Values estimated by a neural network for possibly hypothetical materials:

Ba2In5Mg5 [Pmmm], (112) surface; an ML model of the study of adsorption in HSE06+D4 (starting from r2SCAN+rVV10's structures); energy change on oxygen adsorption using the HSE06 hybrid functional with Grimme's D4 dispersion: -1.8 eV
amorphous germanium-arsenic-tellurium-selenium (13 at.% Ge, 41 at.% As, 19 at.% Te and 27 at.% Se); ML-r2SCAN+rVV10 (remark: a learned potential made the glass); energy of formation: 0.0 eV/atom